ML estimates for known or invented materials (not first-principles results)

ML-r2SCAN with HSE06's shift gives amorphous Sn36Ge10Se23Si31 (remark: a learned potential made the glass; this method failed a lab check) an estimated Tauc band gap of 0.5 eV.
ML-r2SCAN+rVV10 predicts that a-SiSrON (31.2 at.% Si, 5.5 at.% Sr, 53.8 at.% O and 9.5 at.% N) (remark: a learned potential made the glass) has a Young's modulus E of 80 GPa.
ML-r²SCAN predicts that Fe3Co2Rh2 (P-4m2, No. 115) has a plasma frequency of 5.4 eV.
ML-r²SCAN gives Sc3Se (Cmcm, No. 63) a shear modulus of 45 GPa.
ML-HSE06 gives Rb6Cr2Se7 (C2, No. 5) an estimated energy band gap of 1.3 eV.
ML-r2SCAN+rVV10 with HSE06 band edges gives P-3m1 La2O3(0001) on I4/mcm BaTe2(101) a valence band offset of La2O3 with respect to BaTe2 of -2.3 eV.
ML-r2SCAN+rVV10 gives Zr-terminated Zr2SnC (0001) covered by Ir (111) (remark: this method failed a lab check) a separation work of 5.8 J/m2.
ML-r²SCAN predicts that Sc2Au2Al (P4/nmm) has an estimated energy band gap of 0.0 eV.
ML-r²SCAN gives a dilute Ru solute in face-centered cubic zinc a ΔH_sol (elemental solute reference) of -0.1 eV.
ML-r2SCAN+rVV10 predicts that As2Se4O2 (P-1) has a me* of 0.6 m_0.
ML-r2SCAN with HSE06 band edges predicts that a TaV2 contact on AlGaSb2 (001) (remark: this method failed a lab check) has an n-type barrier height of 0.6 eV.
ML-r2SCAN+D3 gives a-Te-Ge (13 at.% Ge, balance Te) (remark: a learned potential made the glass) a formation energy per atom of 0.1 eV atom⁻¹.
ML-BEEF-vdW, on RPBE's structures predicts that the HfAl2VBi4Ir2 (112) surface (I4/mmm, No. 139) has an E_ads(H) from BEEF-vdW of -0.4 eV.
ML-r²SCAN predicts that a neutral Ba vacancy (V_{Ba}) in BaAg5Li (Pnma, No. 62) (Ba-rich regime) has a ΔEf of 2.5 eV.
ML-r2SCAN+rVV10 predicts that Ba2ZrTe4 (I4/mmm, No. 139) has a formation enthalpy of -1.6 eV atom⁻¹.
ML-r2SCAN+rVV10 gives BaMgGeS4 (Fdd2, No. 43) an incompressibility of 36 GPa.